Q: What does ML-r²SCAN give for orthorhombic CaPdAs2O7 in Imma, #74 (remark: without LO-TO splitting)?
A: The top optical phonon is 882 cm-1.

Task: estimate the ML-r²SCAN+rVV10 result for the Cu(110)–single-layer HfS2 interface.
Answer: unrelaxed work of separation 1.13 J/m²

Task: estimate the ML-r²SCAN+rVV10 with HSE06 band edges result for P on As's site in Sr2SnSiAs4 in I-4 (in the growth that favours it most) (remark: further charges may be stable).
Answer: formation energy with Fermi level in mid gap 0.20 eV

Q: What does ML-r²SCAN give for a-Hf-Al-La-O-N (cation ratio Hf:Al:La = 46:37:17, N/(N+O) = 0.2) (remark: a learned potential made the glass)?
A: The static dielectric constant is 17.8.

Q: What does ML-r²SCAN+rVV10 give for a-Ge–Sb–Se (41 at.% Ge, 7 at.% Sb and 52 at.% Se) (remark: a learned potential made the glass)?
A: The formation energy is -0.13 eV/atom.

Task: estimate the ML-r²SCAN with HSE06 band edges result for the Cu2Sb/3C-SiC(100) interface (remark: this method failed a lab check).
Answer: electron barrier 0.39 eV

Task: estimate the ML-r²SCAN result for the Al impurity in Pt at T = 600 K.
Answer: free energy of segregation to grain boundaries -0.01 eV

Q: What does ML-r²SCAN+rVV10 give for a (110)-oriented surface of orthorhombic scandium niobate in Pbcn, #60?
A: The ionization energy is 7.50 eV.

Task: estimate the ML-r²SCAN+rVV10 with HSE06 band edges result for Sc(0001) bonded to SrHfO3(001).
Answer: electron barrier 0.83 eV

Task: estimate the ML-r²SCAN result for C17H11NO4 in P-1 (at 300 K).
Answer: isotopically pure lattice thermal conductivity 1.71 W/(m K)

Task: estimate the ML-r²SCAN+rVV10 result for bilayer Mn2FeCl10 (remark: this method failed a lab check).
Answer: work of separation 0.222 J/m²

Q: What does ML-r²SCAN give for rhombohedral TlAl7Te4Se16 in R3, #146?
A: The electronic permittivity by r2SCAN is 7.95.

Q: What does ML-r²SCAN with HSE06 band edges give for a substitutional F impurity at the O site (F_O) in triclinic Bi2S6O21 in P-1, #2 (growth conditions giving the lowest defect formation energy) (remark: further charges may be stable)?
A: The formation energy with Fermi level in mid gap is 0.66 eV.

Q: What does ML-r²SCAN+rVV10 with HSE06 band edges give for the Sn(100)–single-layer ZrS3 interface (remark: this method failed a lab check)?
A: The electron barrier is 0.11 eV.

Q: What does ML-r²SCAN+U give for a (31-1)-oriented surface of monoclinic Hf2GeO6 in P21/c, #14?
A: The ionization energy is 7.28 eV.

Task: estimate the ML-r²SCAN with HSE06's shift result for a-Si-B-O-N (cation ratio Si:B = 73:27, N/(N+O) = 0.08) (remark: a learned potential made the glass; this method failed a lab check).
Answer: predicted Tauc gap 6.70 eV

Q: What does ML-r²SCAN+U give for BaCoZnO6 in P312?
A: The energy of formation is -1.28 eV/atom.

Q: What does ML-r²SCAN give for YHf3Ti12N12 in Pm?
A: The phonon-limited resistivity at 300 K is 51 μΩ cm.

Q: What does ML-HSE06 + spin-orbit coupling give for In0.3125Ga0.6875As0.0625Sb0.9375/MgSe0.25Te0.75 on InP(001) (remark: this method failed a lab check)?
A: The hole barrier from the first layer into the second is 1.59 eV.

Task: estimate the ML-HSE result for a-Ge–Si–As–Se (22 at.% Ge, 6 at.% Si, 16 at.% As and 56 at.% Se) (remark: a learned potential made the glass).
Answer: predicted gap without tail states 2.15 eV

Task: estimate the ML-r²SCAN result for tetragonal Cs2HgSiO4 in I-42m, #121.
Answer: predicted band gap 2.34 eV

Task: estimate the ML model of the study of adsorption in HSE06 (starting from r²SCAN's structures) result for a (100)-oriented surface of tetragonal CuIn15Sb16 in I-4m2, #119.
Answer: adsorption energy of Cl by HSE06 -0.55 eV

Task: estimate the ML-r²SCAN result for a (710)-oriented surface of tetragonal Ni2Pt3 in I4/mmm, #139.
Answer: work function 5.11 eV

Q: What does ML-r²SCAN give for a (102)-oriented surface of tetragonal Ca10La7In3Cu10Pd12 in I-4m2, #119?
A: The surface energy is 0.92 J/m2.